| formula | symmetry | case | functional | remark | result |
|---|---|---|---|---|---|
| Rh2Sb on SiGe(001) | - | - | ML-DFT (r2SCAN) | - | specific interfacial energy -0.45 J m-2 |
| monolayer PtTe2 on Cd(10-10) | - | - | ML-r2SCAN+rVV10 | - | unrelaxed work of separation W_sep 0.52 J m-2 |
| Cd(0001) in contact with La2SiO5(100) | - | - | ML-r2SCAN+rVV10 | this method failed a lab check | reversible work per unit area to separate the interface into two free surfaces 0.71 J m-2 |
| BiLa3AsSe2 | Pnma | - | ML-DFT (r2SCAN) | without LO-TO splitting | highest-frequency Γ mode without LO–TO splitting 192 cm⁻¹ |
| Ga4Cd2SiP4S4 | P-4 | P(i), optimal growth conditions for forming the defect | ML-r2SCAN+rVV10 with HSE06 band edges | further charges may be stable | formation energy with the Fermi level at midgap 2.68 eV |
| Al3Na4As2Te2I3 | I-4m2 | - | ML-DD-RSH-CAM with spin-orbit coupling | - | estimated electronic band gap 2.87 eV |
| Zr2TiN4 | Pnma | - | ML-DFT (r2SCAN) | without LO-TO splitting | highest-frequency Γ mode without LO–TO splitting 797 cm⁻¹ |
| KLi2SbS4 | I-42m | (100) surface | ML-DFT (r2SCAN) | - | E_vac − E_VBM 6.62 eV |
| crystalline CrMo gate on a-HfO2, with 2 interfacial O atoms per nm² | - | - | ML-DFT (r2SCAN) | a learned potential made the glass | unrelaxed work of separation 2.69 J m-2 |
| amorphous Nb63Zr29Hf8 oxide | - | - | ML-DFT (r2SCAN) | a learned potential made the glass | static relative permittivity 22.7 |
| a-Nb0.69Al0.31 | - | - | ML-DFT (r2SCAN) | a learned potential made the glass; the modulus is about 15% above a fully relaxed glass's | elastic modulus 138 GPa |
| Ac4In6Mo5Se10O50 | P4/m | - | ML-DFT (r2SCAN) | - | hole eff. mass 9.5 m0 |
| LaPS3 | Pnma | P(La) | ML-hybrid DFT (HSE06) | further charges may be stable | transition level ε(0/-) measured from the VBM 1.73 eV |
| monolayer ZrS2 on Ta(111) | - | - | ML-r2SCAN+rVV10 | - | unrelaxed work of separation W_sep 2.98 J m-2 |
| MgBiIO6 | P312 | - | ML-DFT (r2SCAN) | - | hole eff. mass 0.76 m0 |
| Pu2OF6 | Immm | - | ML-DFT (r2SCAN) | - | enthalpy of formation -3.87 eV/atom |
| Cs8Ag8Bi7RhCl40 | P-1 | (10-1) surface | ML-DFT (r2SCAN) | - | E_vac − E_VBM 5.90 eV |
| IrFeZn2O6 | P2_1/c | neutral V(O), O-rich | ML-DFT (r2SCAN) | - | formation energy E_f 2.80 eV |
| interface of BaZrO3 with BiInO3 (substrate: SrZr0.25Hf0.75O3(001)) | - | - | an ML model of a dielectric-dependent hybrid + spin-orbit coupling | this method failed a lab check | Ec(BiInO3) - Ec(BaZrO3) -0.75 eV |
| InNbO4 | P21 | (10-1) surface | ML-DFT (r2SCAN) | - | E_vac − E_VBM 7.31 eV |
| V2GaC(10-10)/WSe2(0001) junction | - | - | ML-r2SCAN+rVV10 | this method failed a lab check | work per unit area to separate the interface into two free surfaces 0.45 J m-2 |
| Cu(SCN)2 | C2/m | - | ML-hybrid DFT (HSE06) | - | estimated electronic band gap 2.14 eV |
| ZnK4TeO2 | P-1 | (01-1) surface | ML-DFT (r2SCAN) | - | surface energy σ 0.25 J m-2 |
| PaMg6Ga2 | P4/mmm | - | ML-DFT (r2SCAN) | - | estimated electronic band gap 0.00 eV |
| PoOCl2 | Imm2 | (010) surface | ML-r2SCAN+rVV10 | - | E_vac − E_VBM 7.76 eV |
| LuC3F12 | Fm-3c | - | ML-DFT (r2SCAN) | - | K0 28.2 GPa |
| Na2IrTeO6 | R3 | - | ML-DFT (r2SCAN) | - | average electron effective mass 14.0 m0 |
| monolayer WS2 on Td-MoTe2 | - | - | ML-r2SCAN+rVV10 with HSE06 band edges | this method failed a lab check | electron Schottky barrier 0.95 eV |
| Pd2Ga6Mn2Mg7 | P4/mmm | - | ML-DFT (r2SCAN) | - | ħω_p 4.76 eV |
| HgRb2GeTe4 | Ama2 | (110) surface | ML-r2SCAN+rVV10 | - | E_vac − E_VBM 4.26 eV |
| Ir3Ni gate on a-HfO2 | - | - | ML-DFT (r2SCAN) | a learned potential made the glass | unrelaxed work of separation 1.93 J m-2 |
| Al0.25Ga0.75As/AlAs0.8125P0.1875 on In0.125Al0.875As(001) | - | - | ML-HSE06 + spin-orbit coupling | this method failed a lab check | Ev(Al0.25Ga0.75As) - Ev(AlAs0.8125P0.1875) 0.49 eV |